Wherever a method is named below, the value is a machine-learned estimate of what it would give, not a calculation or measurement. Some random noise has been added.

[surrogate HSE06] The complex binding energy (> 0 is attractive) for neutral defects for the (Al$_\text{Si}$ + O$_\text{i}$) complex in hafnon (HfSiO$_{4}$) is 0.9 eV.
The surrogate r2SCAN data give the segregation energy per dopant atom for substitutional nitrogen on the Si site at the interface of a-SnO2 on Si(001) (remark: an idealized interface; a learned potential made the glass) as -1.79 eV.
The value we adopt for the surrogate r2SCAN relaxed work of separation (cost per unit area of detaching the film, with the impurity on the more favourable face) of an overlayer of Tl(0001) on Ti2N(110) with 5.7 phosphorus atoms per square nanometre at the buried interface (remark: not checked against measurements) is 1.1 J/m^2.
The segregation energy (negative when the best interface site is more stable than a site inside the semiconductor) for the palladium interstitial at the plane of contact between V3Ir and Ge(001) (remark: an idealized interface), according to surrogate r2SCAN, is -2.3 eV.
The surrogate r2SCAN+rVV10 result for the work of separation (relaxed separated slabs minus the joined interface, per unit area, with the impurity on its preferred side) of the Bi(0001)/Ti2N(101) interface with chlorine at an areal density of 4.4 nm^-2 (remark: this method has passed no lab check, and failed one on pairs that react) is 0.5 J/m^2.
Entry for a single carbon interstitial at the LaCu2/SiGe(001) interface (remark: an idealized interface): surrogate r2SCAN segregation energy = -3.03 eV.
We consider an interstitial zirconium atom sitting between the LaCu2 film and the Ge(110) surface (remark: an idealized interface), for which the surrogate r2SCAN segregation energy (minimum dopant energy over interface sites minus its energy within the semiconductor) is about -1.8 eV.
Based on surrogate r2SCAN, the segregation energy (dopant energy at the best interface site minus that inside the semiconductor) for the Na_i defect at an interface site in the YIn3/Ge(111) stack (remark: an idealized interface) is estimated at about -0.20 eV.
Entry for the bismuth-on-Si substitution in the interfacial region of TiAl2 (relaxed from COD 1528043)/Si(001) (remark: an idealized interface): surrogate r2SCAN dopant segregation energy (best interface site relative to the semiconductor interior, negative if the interface is preferred) = 0.16 eV.
This section concerns VN(001) coated with Pt(111), with 6.5 atoms/nm² of fluorine at the boundary (remark: this method has passed no lab check, and failed one on pairs that react), whose relaxed work of separation (impurity left on the energetically preferred surface) in surrogate r2SCAN+rVV10 is about 0.5 J/m^2.
Turning to the (C_Ge–F_i) defect complex in zinc-blende SiGe (F-43m, #216, alloy with ordered site occupancy), the surrogate HSE06 binding energy E_b (> 0 is attractive) for neutral defects amounts to about 0.7 eV.
The surrogate HSE06 result for the incremental interstitial binding energy of a single zirconium interstitial added to the vacancy-centred Sn3V cluster in diamond cubic Si (remark: all defects neutral) is about 1.77 eV.
